Rough figures, taken from calculations and perturbed at random.

Approximate r2SCAN+rVV10 with HSE06 band edges puts the VBM of CdGeAs2 relative to MgMoN2 for the tetragonal cadmium germanium arsenide (100)/layered hexagonal MgMoN2(10-12) heterojunction at 0.02 eV.
Density functional theory with approximate r2SCAN+rVV10 with HSE06 band edges puts the VBM of LaAlO3 relative to Cu2CdSnS4 for the cubic lanthanum aluminate (110)/tetragonal copper cadmium tin sulfide (001) heterojunction at about -3.0 eV.
Approximate r2SCAN+rVV10 with HSE06 band edges predicts the VBM of CdP2 relative to Cu3VS4 for the orthorhombic cadmium diphosphide (100)/cubic Cu3VS4(100) heterojunction to be 0.45 eV.
Based on approximate r2SCAN+rVV10 with HSE06 band edges, the VBM of Ta2O5 relative to LiBr for the monoclinic tantalum pentoxide (110)/cubic lithium bromide (100) heterojunction is estimated at -0.89 eV.
In approximate r2SCAN+rVV10 with HSE06 band edges, the VBM of AgGaS2 relative to KHoS2 associated with the tetragonal silver gallium sulfide (110)/rhombohedral KHoS2(10-11) heterojunction (remark: 4f levels left out) is -0.1 eV.
The approximate r2SCAN+rVV10 with HSE06 band edges functional places the VBM of ScNbO4 relative to BeSiN2 for the monoclinic scandium niobate (010)/orthorhombic beryllium silicon nitride (010) heterojunction at -0.5 eV.
With the approximate r2SCAN+rVV10 with HSE06 band edges functional, the VBM of SrZrO3 relative to CaIn2P2 for the cubic strontium zirconate (110)/hexagonal CaIn2P2(10-10) heterojunction works out to -4.11 eV.
The short answer is that the approximate r2SCAN+rVV10 with HSE06 band edges VBM of BaZnO2 relative to CdSe for the trigonal barium zincate (01-12)/cubic cadmium selenide (100) heterojunction is -0.30 eV.
When P-4m2 InGaP2(100) [zincblende (110)] on Fm-3m CdO(100) is treated with approximate r2SCAN+rVV10 with HSE06 band edges, the VBM of InGaP2 relative to CdO is 1.3 eV.
The approximate r2SCAN+rVV10 with HSE06 band edges prediction for the VBM of Ba2BiSbO6 relative to PtAs2 of the rhombohedral double perovskite Ba2BiSbO6(11-20)/pyrite-type platinum diarsenide (110) heterojunction is -0.85 eV.
For the indium monoselenide (0001) (P-6m2)/rhombohedral molybdenum disulfide (0001) heterojunction, the VBM of InSe relative to MoS2 expected from approximate r2SCAN+rVV10 with HSE06 band edges is about -0.25 eV.
Density functional theory with approximate r2SCAN+rVV10 with HSE06 band edges puts the VBM of Si2N2O relative to AlN for the orthorhombic disilicon dinitride oxide (110)/hexagonal aluminum nitride (11-20) heterojunction at about -1.0 eV.
